Within ML-r²SCAN, TaTiAl4 (space group No. 216) is found to have a lowest plasmon frequency of 17.9 eV.